Machine-learning estimates, not calculations

- Cd (101̄1) (P6₃/mmc)/HfRu (111) (Pm3̄m) interface: ML-predicted r2SCAN+rVV10 work per unit area to separate the interface into two free surfaces 3.17 J m-2
- Ir₃Ge₇ (110) (Im3̄m)/Sr₂NBr (101̄4) (R3̄m) interface: ML-predicted r2SCAN+rVV10 (remark: this method failed a lab check: work of separation) work per unit area to separate the interface into two free surfaces 1.28 J m-2
- Sc₅Si₃ (0001) (P6₃/mcm)/FeCo (110) (Pm3̄m) interface: ML-predicted r2SCAN+rVV10 work per unit area to separate the interface into two free surfaces 3.53 J m-2
- R-3m RbTmO2(0001) on R-3m Bi4Te3(10-14): ML-predicted r2SCAN+rVV10 work per unit area to separate the interface into two free surfaces 0.42 J m-2
- P-3m1 Rb2PtC2(10-10) on Fm-3m YN(100): ML-predicted r2SCAN+rVV10 work per unit area to separate the interface into two free surfaces 0.24 J m-2
- Pm-3m Ni3Si(100) on Cmcm NiB(110): ML-predicted r2SCAN+rVV10 work per unit area to separate the interface into two free surfaces 4.28 J m-2
- CaCl₂ (110) (Pnnm)/PbF₂ (110) (Fm3̄m) interface: ML-predicted r2SCAN+rVV10 work per unit area to separate the interface into two free surfaces 0.52 J m-2
- SrTe (100) (Fm3̄m)/MoO₃ (100) (Pnma) interface: ML-predicted r2SCAN+rVV10 work per unit area to separate the interface into two free surfaces 0.48 J m-2
- Ir₃Ge₇ (100) (Im3̄m)/LaP (100) (Fm3̄m) interface: ML-predicted r2SCAN+rVV10 (remark: this method failed a lab check: work of separation) work per unit area to separate the interface into two free surfaces 1.55 J m-2
- W (100) (Pm3̄n)/TaC (100) (Fm3̄m) interface: ML-predicted r2SCAN+rVV10 work per unit area to separate the interface into two free surfaces 3.93 J m-2
- Co (0001) (P6₃/mmc)/NaRhO₂ (101̄4) (R3̄m) interface: ML-predicted r2SCAN+rVV10 (remark: this method failed a lab check: work of separation) work per unit area to separate the interface into two free surfaces 1.9 J m-2
- SnSe (100) (Pnma)/Ge₂As₂Te₅ (0001) (P3̄m1) interface: ML-predicted r2SCAN+rVV10 work per unit area to separate the interface into two free surfaces 0.33 J m-2
- In₂S₃ (001) (I4₁/amd)/BaO₂ (001) (I4/mmm) interface: ML-predicted r2SCAN+rVV10 work per unit area to separate the interface into two free surfaces 0.66 J m-2
- AlTi₄N₃ (0001) (P6₃/mmc)/InVO₄ (011) (Cmcm) interface: ML-predicted r2SCAN+rVV10 (remark: this method failed a lab check: work of separation) work per unit area to separate the interface into two free surfaces 3.84 J m-2
- Cmcm CaAg(001) on P42/mnm MoO2(100): ML-predicted r2SCAN+rVV10 work per unit area to separate the interface into two free surfaces 1.84 J m-2
- AlInN₂ (100) (Pmc2₁) [wurtzite (11-20)]/Rb₂Se (110) (Fm3̄m) interface: ML-predicted r2SCAN+rVV10 work per unit area to separate the interface into two free surfaces 0.72 J m-2
- I4/mcm Pt3Ge(112) on F-43m AlAs(110): ML-predicted r2SCAN+rVV10 (remark: this method failed a lab check: work of separation) work per unit area to separate the interface into two free surfaces 1.98 J m-2
- NbO (110) (Pm3̄m)/BN (110) (F4̄3m) interface: ML-predicted r2SCAN+rVV10 (remark: this method failed a lab check: work of separation) work per unit area to separate the interface into two free surfaces 1.1 J m-2
- Pnma Cr3C(010) on I4/mmm TaNi2(001): ML-predicted r2SCAN+rVV10 work per unit area to separate the interface into two free surfaces 5.26 J m-2
- HgPo (110) (Fm3̄m)/Ti₅Si₃ (101̄0) (P6₃/mcm) interface: ML-predicted r2SCAN+rVV10 work per unit area to separate the interface into two free surfaces 2.57 J m-2
- Cs₂PtCl₆ (111) (Fm3̄m)/YSF (0001) (P6₃/mmc) interface: ML-predicted r2SCAN+rVV10 work per unit area to separate the interface into two free surfaces 0.36 J m-2
- Ti₃SiC₂ (0001) (P6₃/mmc)/AlNbO₄ (001) (C2/m) interface: ML-predicted r2SCAN+rVV10 (remark: this method failed a lab check: work of separation) work per unit area to separate the interface into two free surfaces 2.36 J m-2
- TaN (112̄0) (P6̄2m)/SrS₂ (001) (I4/mcm) interface: ML-predicted r2SCAN+rVV10 (remark: this method failed a lab check: work of separation) work per unit area to separate the interface into two free surfaces 0.51 J m-2
- film of Be (0001) on rutile-type OsO₂ (110): ML-predicted r2SCAN+rVV10 (remark: this method has passed no lab check, and failed one on pairs that react) reversible work per unit area to separate the interface into two free surfaces 3.16 J m-2
- In₂Ge₂O₇ (110) (C2/m)/MoS₂ (0001) (R3m) interface: ML-predicted r2SCAN+rVV10 work per unit area to separate the interface into two free surfaces 0.33 J m-2
- WC (101̄0) (P6̄m2)/NaCl (100) (Fm3̄m) interface: ML-predicted r2SCAN+rVV10 (remark: this method failed a lab check: work of separation) work per unit area to separate the interface into two free surfaces 0.36 J m-2
- TiCoSb (110) (F4̄3m)/TbN (100) (Fm3̄m) interface: ML-predicted r2SCAN+rVV10 work per unit area to separate the interface into two free surfaces 1.79 J m-2
- MgH₂ (100) (P4₂/mnm)/Cu₂CdGeTe₄ (001) (I4̄2m) interface: ML-predicted r2SCAN+rVV10 work per unit area to separate the interface into two free surfaces 0.66 J m-2
- HoRh (110) (Pm3̄m)/Ru₇B₃ (112̄0) (P6₃mc) interface: ML-predicted r2SCAN+rVV10 work per unit area to separate the interface into two free surfaces 3.96 J m-2
- MnSe (100) (Fm3̄m)/Sr₄As₂O (001) (I4/mmm) interface: ML-predicted r2SCAN+rVV10 work per unit area to separate the interface into two free surfaces 0.79 J m-2
- TaIr₃ (110) (Pm3̄m)/TaB (010) (Cmcm) interface: ML-predicted r2SCAN+rVV10 work per unit area to separate the interface into two free surfaces 5.7 J m-2
- Ta₂B (001) (I4/mcm)/CoGa (110) (Pm3̄m) interface: ML-predicted r2SCAN+rVV10 work per unit area to separate the interface into two free surfaces 4.21 J m-2